ML-DFT-r2SCAN predicts that tetragonal PbTa2O6 [No. 123] has a G of 88 GPa.
ML-DFT-r2SCAN predicts that tetragonal Ta4BiW2PbS2 [No. 123] has a predicted band gap of 0.00 eV.